Formula; Symmetry; System; Method; Remark; Result
Ga₃YN₄; I4̄2m, no. 121; (102) surface, from the bulk band edges; ML-r²SCAN+rVV10; -; ionization potential 4.66 eV
In₀.₃₇₅Al₀.₆₂₅Sb–In₀.₉₃₇₅Ga₀.₀₆₂₅As heterointerface (substrate: In₀.₃₇₅Ga₀.₆₂₅Sb(001)); -; -; ML-HSE06+SOC; this method failed a lab check; hole barrier from the first layer into the second 0.16 eV
Hf₂IrPd; C2/m, no. 12; neutral Hf vacancy, Hf-rich growth conditions; ML-r²SCAN; -; formation energy 3.17 eV
La₂NbO₄; P4/n, no. 85; temperature: 300; ML-r²SCAN; -; mean lattice thermal conductivity with one isotope of each element at 300 K by the Boltzmann equation in r2SCAN 6.2 W/(m K)
monolayer PtTe2 on NiAl(110); -; -; ML-r²SCAN+rVV10 with HSE06 band edges; this method failed a lab check; electron barrier 0.86 eV
NiMo₂O₆; P1̄, no. 2; -; ML-r²SCAN+U; -; formation energy -1.80 eV/atom
Sn₂GeSe₃; Imm2, no. 44; -; ML-r²SCAN; -; bulk modulus 40.5 GPa
Li₃Y₂PuS₆; Cm, no. 8; -; ML-r²SCAN; without LO-TO splitting; highest zone-center phonon 339 cm-1
amorphous Si67Mg33 oxynitride with 29% N; -; -; ML-r²SCAN; a learned potential made the glass; formation energy -2.32 eV/atom
Ag₃Sn(100) on top of Ta₃N₅(001); -; -; ML-r²SCAN+rVV10 with HSE06 band edges; this method failed a lab check; electron barrier 0.59 eV
Zn₃Os on top of a-ZrO₂; -; -; ML-r²SCAN; "a learned potential made the glass; this method failed a lab check"; effective work function 3.84 eV
Hf₃ZnSi₃; C2/m, no. 12; (001) surface; ML-r²SCAN; -; surface energy 1.57 J/m2
GaN(0001̄) with a Na overlayer; -; -; ML-r²SCAN; -; interface energy 1.44 J/m²
NdMg₂Ga₈; Pbam, no. 55; -; ML-r²SCAN; -; plasma frequency 5.04 eV
La₃TaO₇; C222₁, no. 20; O vacancy; ML-HSE06; further charges may be stable; transition level above valence band (0/-1) 4.35 eV
Er₉Ga₅Se₂₁; R3, no. 146; -; ML-r²SCAN; -; mean lattice thermal conductivity with one isotope of each element at 300 K by the Boltzmann equation in r2SCAN 0.61 W/(m K)